Formula & Symmetry & Functional & Remark & Result \\
\hline
La(111) coating on rock salt-type KBr(001) & - & ML-r²SCAN+rVV10 with HSE06 band edges & - & φBn 1.06 eV \\
SnO monolayer supported on Al(100) & - & ML-r²SCAN+rVV10 & - & unrelaxed W_sep 0.51 J m-2 \\
NaTl2AsCl6 & R-3 & ML-r²SCAN+rVV10 & - & heat of formation -1.26 eV per atom \\
melt-quenched amorphous S78Se22 & - & ML-r²SCAN+D3 & a learned potential made the glass & predicted bandgap without tail states 2.31 eV \\
Zn2AlSbN4 & Cmc21 & ML-HSE06 & - & predicted band gap 2.29 eV \\
Ba0.5Pb0.5Sn0.75Ti0.25O3/KNbO3 on K0.5Na0.5TaO3(001) & - & an ML model of a dielectric-dependent hybrid + spin-orbit coupling & this method failed a lab check & Ev(Ba0.5Pb0.5Sn0.75Ti0.25O3) - Ev(KNbO3) 0.41 eV \\
CsNaO & I4/mmm & ML-r²SCAN+rVV10 & without LO-TO splitting & top zone-centre optical mode 336 1/cm \\
Sc4NiGe2 & P21/m & ML-r2SCAN & - & heat of formation -0.74 eV per atom \\
RbAl6Si2F27 & C2 & ML-r²SCAN and HSE06 & - & low-frequency dielectric constant 4.88 \\
Bi(0001) coating on N-terminated ε-Fe2N-type Ta2N(0001) & - & ML-r²SCAN+rVV10 & this method failed a lab check & work of interfacial separation per unit area 0.50 J m-2 \\
junction between InAs and In0.625Ga0.375As0.875Sb0.125, (001) orientation, at the in-plane lattice constant of GaSb & - & ML-HSE06 + spin-orbit coupling & this method failed a lab check & Ec(In0.625Ga0.375As0.875Sb0.125) - Ec(InAs) 0.05 eV \\
Eu5Po3O7S6 & Pmmn & ML-HSE06 & - & predicted band gap 0.00 eV \\